Approximate values: calculated results with some random noise added.

Next is a film of Cmcm ZrSi2(010) on Fm-3m HfO2(111) (remark: this method failed a lab check: work of separation), where approximate r2SCAN+rVV10 puts the ideal work of separation at 1.66 J/m².
For P63/mmc VP(10-10) on F-43m InAs(100) (remark: this method failed a lab check: work of separation), the ideal work of separation at the approximate r2SCAN+rVV10 level of theory is 1.36 J/m².
With the approximate r2SCAN+rVV10 functional, the ideal work of separation for a film of P63/mmc MoS2(0001) on I-42d AgAlSe2(103) works out to about 0.03 J/m².
With approximate r2SCAN+rVV10, the ideal work of separation for a film of Fm-3m Ir(100) on Fm-3m CrN(100) (remark: this method failed a lab check: work of separation) is about 3.17 J/m².
Based on approximate r2SCAN+rVV10, the ideal work of separation for P42/mmc PtS(100) on Immm Sr2PdO3(001) is estimated at about 1.1 J/m².
In the approximate r2SCAN+rVV10 description of a film of R-3m PtCoO2(0001) on Fm-3m CaF2(111) (remark: this method failed a lab check: work of separation), the ideal work of separation is about 1.41 J/m².
Going by approximate r2SCAN+rVV10, the ideal work of separation for a film of R-3m GeSb2Te4(0001) on P63/mmc WS2(0001) should be about 0.3 J/m².
The approximate r2SCAN+rVV10 value of the ideal work of separation for ZrO2(100) (polar orthorhombic hafnia type) with a CoAl(110) overlayer (remark: this method failed a lab check: a work of adhesion's change between two substrates) is about 1.28 J/m².
Checked the approximate r2SCAN+rVV10 ideal work of separation for a film of P63/mmc Ru(10-10) on I4/mmm SnF4(001) (remark: this method failed a lab check: work of separation) and got about 0.96 J/m².
For Hf-terminated orthorhombic perovskite-structured SrHfO3(101) with a Zn(0001) overlayer (remark: this method failed a lab check: a work of adhesion's change between two substrates), the approximate r2SCAN+rVV10 ideal work of separation is about 1.3 J/m².
For a film of I4/mmm MoSi2(001) on Pnma NdBO3(101) (remark: this method failed a lab check: work of separation), approximate r2SCAN+rVV10 gives the ideal work of separation as 1.4 J/m².
Entry for Ti-terminated aluminium diboride-structured TiB2(0001) with a CuPd(110) overlayer: approximate r2SCAN+rVV10 ideal work of separation = about 4.34 J/m².
Going by approximate r2SCAN+rVV10, the ideal work of separation for a film of Pm-3m TbZn(110) on Fm-3m SrF2(111) (remark: this method failed a lab check: work of separation) should be 0.6 J/m².
The ideal work of separation for Ce(001) on VN(001) (rock salt structure) (remark: this method failed its lab check), according to approximate r2SCAN+rVV10, is 3.04 J/m².
Checked the approximate r2SCAN+rVV10 ideal work of separation for Ir(001) on TiO2(001) (brookite structure) (remark: this method failed a lab check: a work of adhesion's change between two substrates) and got about 1.83 J/m².
